I4/mmm VNi₃(001) on a Fm3̄m KH(100) substrate / ML-r2SCAN+rVV10 with HSE06 band edges (remark: this method failed a lab check) / Schottky barrier Φn 0.32 eV
Pnma Ru₄Si₃(001) on a Fm3̄m SrPo(100) substrate / ML-r2SCAN+rVV10 with HSE06 band edges (remark: this method failed a lab check) / Schottky barrier Φn 0.86 eV
I4₁md NbP(001) on a P2₁/c LaVO₄(011) substrate / ML-r2SCAN+rVV10 with HSE06 band edges (remark: this method failed a lab check) / Schottky barrier Φn 0.82 eV
Fm3̄m TiN(100) on a R3̄c FeBO₃(0001) substrate / ML-r2SCAN+rVV10 with HSE06 band edges (remark: this method failed a lab check) / Schottky barrier Φn 1.06 eV
Fm3̄m Cu(110) on a R3̄ CaPtF₆(112̄0) substrate / ML-r2SCAN+rVV10 with HSE06 band edges (remark: this method failed a lab check) / Schottky barrier Φn 1.15 eV
Cmcm CrB(010) on an I4̄3d Bi₄Ge₃O₁₂(110) substrate / ML-r2SCAN+rVV10 with HSE06 band edges (remark: this method failed a lab check) / Schottky barrier Φn 1.86 eV
R3̄m Ti₈C₅(0001) on a Pnma Sb₂Se₃(100) substrate / ML-r2SCAN+rVV10 with HSE06 band edges (remark: this method failed a lab check) / Schottky barrier Φn 0.60 eV
P6₃/mmc Ti(0001) on a Fm3̄m NaI(100) substrate / ML-r2SCAN+rVV10 with HSE06 band edges (remark: this method failed a lab check) / Schottky barrier Φn 0.53 eV
P4/nmm TaMoN(001) on a Pnma BaBr₂(100) substrate / ML-r2SCAN+rVV10 with HSE06 band edges (remark: this method failed a lab check) / Schottky barrier Φn 0.86 eV
I4/mmm WSi₂(110) on a P6₃/mmc WS₂(0001) substrate / ML-r2SCAN+rVV10 with HSE06 band edges (remark: this method failed a lab check) / Schottky barrier Φn 0.51 eV
P6̄m2 WN(101̄2) on a Pna2₁ BiInO₃(100) substrate / ML-r2SCAN+rVV10 with HSE06 band edges (remark: this method failed a lab check) / Schottky barrier Φn 1.67 eV
Pm3̄m TmTl(111) on an I4mm BaSrTi₂O₆(100) [perovskite (110)] substrate / ML-r2SCAN+rVV10 with HSE06 band edges (remark: this method failed a lab check; 4f levels left out) / Schottky barrier Φn 0.07 eV
Cmcm LaRh(010) on P-1 HfZrO4(001) [baddeleyite (001)] / ML-r2SCAN+rVV10 with HSE06 band edges (remark: this method failed a lab check) / Schottky barrier Φn 0.98 eV
Pm3̄n W(100) on a Pbca ZnSb(100) substrate / ML-r2SCAN+rVV10 with HSE06 band edges (remark: this method failed a lab check) / Schottky barrier Φn 0.56 eV
P-3m1 PtSe2(0001) on P-1 CaGe2O5(100) / ML-r2SCAN+rVV10 with HSE06 band edges (remark: this method failed a lab check) / Schottky barrier Φn 1.18 eV
C2/m Pt₃Si(110) on a Fm3̄m Na₂Te(111) substrate / ML-r2SCAN+rVV10 with HSE06 band edges (remark: this method failed a lab check) / Schottky barrier Φn 1.00 eV